Ta2Se contact to zinc oxide (0001) / ML-r2SCAN with HSE06 band edges (remark: this method failed a lab check) / φ_Bp 3.11 eV
LaPd5 contact to AlGaN2(10-10) / ML-r2SCAN with HSE06 band edges (remark: this method failed a lab check) / φ_Bp 1.94 eV
ErGa2 contact to AlGaN2(0001) / ML-r2SCAN with HSE06 band edges (remark: this method failed a lab check; 4f levels left out) / φ_Bp 2.74 eV
ZrVSi contact to SiGe(110) / ML-r2SCAN with HSE06 band edges (remark: this method failed a lab check) / φ_Bp 0.47 eV
Y2Au on GaN(000-1) / ML-r2SCAN with HSE06 band edges (remark: this method failed a lab check) / φ_Bp 2.65 eV
VNi2Ga on Si(110) / ML-r2SCAN with HSE06 band edges (remark: this method failed a lab check) / φ_Bp 0.65 eV
tin contact to β-Ga2O3(100) / ML-r2SCAN with HSE06 band edges (remark: this method failed a lab check) / φ_Bp 3.58 eV
NbPt2 contact to InGaAs2(001) / ML-r2SCAN with HSE06 band edges (remark: this method failed a lab check) / φ_Bp 0.52 eV
YGa2 contact to InGaP2(110) / ML-r2SCAN with HSE06 band edges (remark: this method failed a lab check) / φ_Bp 1.03 eV
gadolinium monosilicide contact to aluminum nitride (000-1) / ML-r2SCAN with HSE06 band edges (remark: this method failed a lab check; 4f levels left out) / φ_Bp 2.83 eV
trimolybdenum phosphide contact to InGaP2(001) / ML-r2SCAN with HSE06 band edges (remark: this method failed a lab check) / φ_Bp 0.89 eV
erbium dihydride contact to c-BN(001) / ML-r2SCAN with HSE06 band edges (remark: this method failed a lab check; 4f levels left out) / φ_Bp 2.86 eV
VIr contact to gallium arsenide (100) / ML-r2SCAN with HSE06 band edges (remark: this method failed a lab check) / φ_Bp 0.60 eV
ZrPd3 contact to gallium nitride (000-1) / ML-r2SCAN with HSE06 band edges (remark: this method failed a lab check) / φ_Bp 2.14 eV
Ti2Ga contact to silicon(100), with interfacial Ga / ML-r2SCAN with HSE06 band edges (remark: this method failed a lab check) / φ_Bp 0.77 eV
TaNi3 contact to beryllium telluride (110) / ML-r2SCAN with HSE06 band edges (remark: this method failed a lab check) / φ_Bp 0.69 eV